Estimated by a model fitted to DFT

Task: estimate the ML-r²SCAN+rVV10 result for hexagonal NdGa2(10-11)/hexagonal AuSn(0001).
Answer: work of interfacial separation 2.2 J m⁻²

Task: estimate the ML-r²SCAN+rVV10 result for rhombohedral Pt3Te4(0001)/t-HfO2(001) (remark: this method failed a lab check: work of separation).
Answer: work of interfacial separation 0.4 J m⁻²

Task: estimate the ML-r²SCAN+rVV10 result for orthorhombic YGe(010)/tetragonal Sn(101).
Answer: work of interfacial separation 1.7 J m⁻²

Q: What does ML-r²SCAN+rVV10 give for rhombohedral LiPb(10-11)/β-Co(111)?
A: The work of interfacial separation is 2.2 J m⁻².

Q: What does ML-r²SCAN+rVV10 give for C49 ZrSi2(021)/orthorhombic FeAl6(001)?
A: The work of interfacial separation is 2.6 J m⁻².

Task: estimate the ML-r²SCAN+rVV10 result for NiAl(110) on Al-ended Ti2AlN(0001) (211 MAX structure) (remark: this method has passed no lab check, and failed one on pairs that react).
Answer: work of separation (WoS) 3 J m⁻²

Task: estimate the ML-r²SCAN+rVV10 result for an Au(001) coating on OsB2(210) (ruthenium diboride structure) (remark: this method has passed no lab check, and failed one on pairs that react).
Answer: work of separation (WoS) 2.5 J m⁻²

Q: What does ML-r²SCAN+rVV10 give for cubic ScSb(100)/antiperovskite Ti3AlC(100)?
A: The work of interfacial separation is 3.4 J m⁻².

Q: What does ML-r²SCAN+rVV10 give for wurtzite-stannite Cu2HgSiS4(110)/zircon-type TbPO4(100)?
A: The work of interfacial separation is 0.4 J m⁻².

Q: What does ML-r²SCAN+rVV10 give for bcc Cr(100)/TiAl3-type NbGa3(001)?
A: The work of interfacial separation is 3 J m⁻².

Q: What does ML-r²SCAN+rVV10 give for tetragonal ZrS(001)/α-GaF3(01-12) (remark: this method failed a lab check: work of separation)?
A: The work of interfacial separation is 1 J m⁻².

Task: estimate the ML-r²SCAN+rVV10 result for A15 W(100)/cubic ZrRh3(100).
Answer: work of interfacial separation 5.6 J m⁻²

Task: estimate the ML-r²SCAN+rVV10 result for hexagonal NiSb(10-11)/hexagonal ZnO(0001)A (remark: this method failed a lab check: work of separation).
Answer: work of interfacial separation 1.6 J m⁻²

Task: estimate the ML-r²SCAN+rVV10 result for Pm-3m NbO(100) on F-43m ZrCoBi(110) (remark: this method failed a lab check: work of separation).
Answer: work of interfacial separation 2.8 J m⁻²

Task: estimate the ML-r²SCAN+rVV10 result for WC-type ZrTe(11-20)/orthorhombic Zn2SnO4(001) [spinel (100)] (remark: this method failed a lab check: work of separation).
Answer: work of interfacial separation 1.8 J m⁻²

Task: estimate the ML-r²SCAN+rVV10 result for hexagonal BN(0001)/rhombohedral KNdTe2(10-11).
Answer: work of interfacial separation 0.2 J m⁻²